Estimates, from a fitted model

For each compound: ML-estimated band gap [eV]; ML-estimated atomic volume [Å^3]; ML-estimated bulk modulus B [GPa]
As₂InO₆Sb, 3.42, 15.45, 38.8
La₀.₈Bi₀.₂SeCl, 2.02, 26.5, 54
ErPtSb, 0.12, 22.9, 124
Gd₀.₈₂Sc₁.₁₈Se₃, 1.19, 24.0, 69
PSeTb, 1.09, 21.4, 86
RbBr₃ (rubidium tribromide), 2.44, 35.4, 8.1
LiAsS₀.₈₆Se₁.₁₄, 1.35, 21.1, 27.2
In₀.₁Cd₀.₅₅Sb₀.₄₅Te₀.₉, 0.88, 31.5, 30.7